Estimates for ideal, clean interfaces

We ran estimated r²SCAN+rVV10 on a tetragonal Sn (100)/bcc Mo (100) stack and found that its W_sep is 3.8 J m-2.

When a fcc Pb (100)/orthorhombic Co2Si (101) stack is calculated with estimated r²SCAN+rVV10, the W_sep is 2.33 J m-2.

We ran estimated r²SCAN+rVV10 on a cubic YIr2 (111)/fcc Pt (110) stack and found that its W_sep is 4.87 J m-2.

We ran estimated r²SCAN+rVV10 on an orthorhombic Ru5Si3 (110)/cubic AgBr (110) stack (remark: this method failed a lab check: work of separation) and found that its W_sep is 1.82 J m-2.

When a cubic TbHg (111)/cubic PbTe (110) stack is calculated with estimated r²SCAN+rVV10 (remark: this method failed a lab check: work of separation), the W_sep is 1.82 J m-2.

We ran estimated r²SCAN+rVV10 on an orthorhombic La2TiO5 (001)/orthorhombic Sr2Nb2O7 (010) stack and found that its W_sep is 1.46 J m-2.

When a C15 LuIr2 (100)/rhombohedral MgTiO3 (01-12) stack is calculated with estimated r²SCAN+rVV10 (remark: this method failed a lab check: work of separation), the W_sep is 2.35 J m-2.

We ran estimated r²SCAN+rVV10 on an orthorhombic InVO4 (010)/trigonal Te (10-10) stack and found that its W_sep is 0.47 J m-2.

When a bcc Ta (110)/tetragonal Mo5Si3 (100) stack is calculated with estimated r²SCAN+rVV10, the W_sep is 4.75 J m-2.

When a bcc Ta (110)/cubic FeNi3 (110) stack is calculated with estimated r²SCAN+rVV10, the W_sep is 4.84 J m-2.

We ran estimated r²SCAN+rVV10 on Fm-3m LaH2(111) on P63/mmc ScAl3C3(0001) (remark: this method failed a lab check: work of separation) and found that its W_sep is 1.46 J m-2.

When a hexagonal TaB2 (10-12)/hexagonal Zr (10-10) stack is calculated with estimated r²SCAN+rVV10, the W_sep is 4.48 J m-2.